Neural-network predictions for known or invented materials (not first-principles results)

Calculations on Rb4K2BiAs in P-6m2 with ML-r2SCAN + spin-orbit coupling yield a spin-splitting energy ΔE (VB) of 0.74 meV. With ML-r2SCAN + spin-orbit coupling, we obtain for SrCa4Cu2N4 in P4/ncc a spin-splitting energy ΔE (VB) of 0.00 meV. Calculations on CaVO2(PO4) in P-1 with ML-r2SCAN + spin-orbit coupling yield a spin-splitting energy ΔE (VB) of 0.00 meV. With ML-r2SCAN + spin-orbit coupling, we obtain for Ba3Tc2O10 in C2/m a spin-splitting energy ΔE (VB) of 0.00 meV. With ML-r2SCAN + spin-orbit coupling, we obtain for BiHgCl in P21/m a spin-splitting energy ΔE (VB) of 0.00 meV. Calculations on LaAgSnSeS2 in Cmcm with ML-r2SCAN + spin-orbit coupling yield a spin-splitting energy ΔE (VB) of 0.00 meV. With ML-r2SCAN + spin-orbit coupling, we obtain for Ca3In4O9 in C2/m a spin-splitting energy ΔE (VB) of 0.00 meV. Calculations on S2H8Cl6CuNNb in P21/c with ML-r2SCAN + spin-orbit coupling yield a spin-splitting energy ΔE (VB) of 0.00 meV.